Estimates, from a fitted model

ML-estimated fundamental gap [electron volts]
K7Se6As: 1.96
Ce(SbSe2)3: 0.78
tellurium monoxide: 2.18
FeGe4P4: 0.94
ZnO3S: 5.38
Sr0.2HfPb0.8O3: 3.65
Nb2PdS6 (space group C2/m): 0.81
germanium monoxide: 1.97